Predictions of a model fitted to DFT for known or invented materials (not calculations).

Q: What does ML-HSE06 give for C8H7NO3(110) surface [Pc] (from the bulk band edges)?
A: The ionization potential (IP) is 6.41 eV.